formula  symmetry  method  remark  estimated bandgap energy [eV]
K2YbErS4O16  P2_1/c, #14  ML-HSE06 hybrid DFT  4f levels left out  4.57
ZnInPTe  Pmn2_1, #31  ML-DD-r2SCANH with spin-orbit coupling  -  1.63
Li2Ge3PuS6  C2/m  ML-HSE06 hybrid DFT  -  0.89
Ca3Ti4CdTe4O24  P-1, #2  ML-DD-r2SCANH with spin-orbit coupling  -  5.08